Surrogate-model predictions

GaSb [F-43m, no. 216], interstitial Se (Se(i)) diffusion, zinc-blende, net charge 0 | ML-estimated HSE06 | migration barrier 0.91 eV
bixbyite In2O3, B–Zr defect pair (B(In)–Zr(In)) | ML-estimated HSE06 | pair binding energy (energy cost of separating the pair) for EF at the CBM 0.19 eV
zinc-blende InP [F-43m, no. 216], Y–vacancy defect pair (Y(In)–V(P)) | ML-HSE06 | pair binding energy (energy cost of separating the pair) for Y(In) (q = 0) + V(P) (q = +1) → (Y(In)–V(P)) (q = +1) 0.3 eV
sinoite (Si2N2O), Ga–Sc defect pair (Ga(Si)–Sc(Si)) | ML-HSE06 (remark: shallow levels aren't counted) | (-/2-) defect level above the top of the valence band 2.04 eV
wurtzite AlN [P63mc, no. 186], K–N defect pair (K(i)–N(i)) | ML-predicted HSE06 | pair binding energy (energy cost of separating the pair) for EF at the VBM -1.04 eV
monoclinic Ga2O3, C–Mo defect pair (C(O)–Mo(Ga)) | ML-estimated HSE06 (remark: shallow levels aren't counted) | (3+/2+) defect level above the top of the valence band 1.76 eV
InGaZnO4 [P2/m], Ca on In's site next to Ga on Zn's site, an ordered alloy | estimated HSE06 | pair binding energy (energy cost of separating the pair) for Ca(In) (q = -1) + Ga(Zn) (q = +1) → (Ca(In)–Ga(Zn)) (q = 0) 0.36 eV
CuAu-I ordered InGaAs2, Cu–W defect pair (Cu(In)–W(In)), ordered alloy | estimated HSE06 | pair binding energy (energy cost of separating the pair) for Cu(In) (q = -1) + W(In) (q = +2) → (Cu(In)–W(In)) (q = +1) 1.19 eV
ZrO2 [P42/nmc], N migration by the vacancy mechanism, tetragonal, on O's site, paired with a vacancy of O, charge -1 | estimated r²SCAN | migration barrier 2.29 eV
h-BN [P63/mmc, no. 194], C–Cd defect pair (C(B)–Cd(B)) | ML-estimated HSE06 | pair binding energy (energy cost of separating the pair) for C(B) (q = +1) + Cd(B) (q = 0) → (C(B)–Cd(B)) (q = +1) 0.95 eV
3C-SiC [F-43m, no. 216], Ga–vacancy defect pair (Ga(C)–V(Si)) | estimated HSE06 (remark: shallow levels aren't counted) | (2+/+) defect level above the top of the valence band 0.03 eV
rock-salt MgO, vacancy–Fe defect pair (V(Mg)–Fe(i)) | ML-predicted HSE06 (remark: shallow levels aren't counted) | (-/2-) defect level above the top of the valence band 6.1 eV
theta-Al2O3 [C2/m, no. 12], S–Sr defect pair (S(O)–Sr(Al)) | surrogate HSE06 | pair binding energy (energy cost of separating the pair) for S(O) (q = +3) + Sr(Al) (q = +1) → (S(O)–Sr(Al)) (q = +4) 2.92 eV
TiO2 [P42/mnm, no. 136], V(O)-mediated F(O) diffusion, rutile, triply positive | ML-r²SCAN | migration barrier 1.1 eV
monoclinic HfO2, B–Fe defect pair (B(Hf)–Fe(Hf)) | ML-predicted HSE06 | pair binding energy (energy cost of separating the pair) for B(Hf) (q = -2) + Fe(Hf) (q = -2) → (B(Hf)–Fe(Hf)) (q = -4) -0.35 eV
Si [Fd-3m, no. 227], V(Si)-mediated Sn(Si) diffusion, diamond-cubic, singly positive | surrogate r²SCAN | migration barrier 1.89 eV